Approximate values: calculated results with some random noise added.

The entry for Mg in place of Al or In at the interface of In0.5Al0.5As on InP(001) (0.72×10¹⁴ per cm²) records the approximate r2SCAN segregation energy E_seg from the InP interior as 0.00 eV.
In this work, the W_sep for Ta(110) on LaScO3(100) (orthorhombic perovskite structure) (remark: this method failed a lab check: a work of adhesion's change between two substrates) at the approximate r²SCAN+rVV10 level is 2.0 J/m².
Result for ZrNBr/WS2 bilayer, approximate r²SCAN+rVV10 with HSE06 band edges level, CBO (top layer − the bottom layer): about -0.2 eV.
Question: For the interface of In0.1875Ga0.8125As0.5P0.5 with GaAs, pseudomorphic on GaAs(001), what is the CBO (second layer − the first layer) in approximate HSE06+SOC? Answer: -0.29 eV.
The table lists the approximate r²SCAN+rVV10 with HSE06 band edges Ec − EF at the interface for cubic C (111) with a cubic TbHg (111) overlayer (remark: this method failed a lab check: a barrier's change between two metals on one substrate; 4f levels left out) as about 4.14 eV.
With the approximate HSE06 functional, the (0/-) level relative to the valence band maximum for the Nb-F pair (Nb_Hf–F_i) in monoclinic HfO2 (P21/c) (remark: Nb_Hf–F_i can rearrange into a lower defect) works out to about 4.16 eV.
With exchange and correlation described by approximate r2SCAN, the E_seg at the most stable site for the Co host with Tl solute at T = 700 K is about -1.27 eV.
According to approximate r2SCAN, the upper bound for the barrier height of long-range 3-D migration for Re migration by the vacancy mechanism in Ti (P63/mmc, hcp, on Ti's site, paired with a vacancy of Ti) equals about 0.3 eV.
For the interface of In0.25Al0.75P with Ge, pseudomorphic on GaAs(110), the VBO (first layer − the second layer) at the approximate HSE06+SOC level of theory is about -1.4 eV.
For the W–vacancy pair moving on the Ti sublattice in hcp Ti (P63/mmc), we find the approximate r2SCAN single-vacancy formation energy to be about 2.6 eV.
With the approximate r²SCAN+rVV10 functional, the W_sep for orthorhombic Zn2PN3 (100) on top of hexagonal WS2 (0001) works out to 0.84 J/m².
The upper bound for the barrier height of long-range 3-D migration for Fe migration by the interstitial mechanism in Ga2O3 (C2/m, β-phase, charge +2, unpaired electrons: 4), according to approximate r2SCAN, is about 0.99 eV.
Evaluating the CBO (Ge − Si0.25Ge0.75) for the interface of Ge on Si0.25Ge0.75(001) (remark: the alloy is an ordered stand-in) with approximate HSE06 gives about 0.1 eV.
